Surrogate-model predictions

Calculations on Sn migration by the vacancy mechanism in NiSi2 (Fm-3m) (fluorite-type, on Ni's site, paired with a vacancy of Ni) with ML-predicted r²SCAN yield a migration barrier of 3.53 eV.